Source of all values: a machine-learned model estimating the named method's output, not calculations or measurements. Some random noise has been added.

In the case of La on In's site next to S on O's site in bixbyite In2O3 (Ia-3), the binding energy E_b (neutral pair from neutral constituents, > 0 is attractive) from estimated HSE06 is 0.0 eV.
Estimated r2SCAN puts the segregation energy (minimum dopant energy over interface sites minus its energy within the semiconductor) for Mg substituting for Si at the interface between YH2 (relaxed from COD 9009050) and Si(100) (remark: an idealized interface) at -1.51 eV.
Going by estimated r2SCAN, the energy of segregation (dopant at the optimal interface site minus dopant in the semiconductor) for the Li_i defect where ScNi2Ga meets Si(110) (remark: an idealized interface) should be about -0.5 eV.
Density functional theory with estimated r2SCAN puts the relaxed interfacial work of separation for the Mg(0001)/Hf-terminated SrHfO3(101) junction incorporating C at 1/3 monolayer coverage (remark: not checked against measurements) at 1.0 J m⁻².
Applied to W(110) on ScB2(10-11) with 8.4 atoms of H per square nanometre trapped beneath the film (remark: not checked against measurements), estimated r2SCAN gives the relaxed work of separation as 1.80 J m⁻².
The work of separation (relaxed, with the impurity staying on whichever surface gives the lower energy) for PdCoO2(01-12) covered first with a sheet density of 7.7e14 O atoms per cm² and then with CuPd(110) (remark: this method has passed no lab check, and failed one on pairs that react), according to estimated r2SCAN+rVV10, is 2.1 J m⁻².
Estimated HSE06 predicts the overall cluster binding energy (all species neutral, positive when more stable than the fully separated parts) for a vacancy decorated with one Se and two Sn on adjacent substitutional sites in diamond-cubic Ge (#227) to be 3.47 eV.
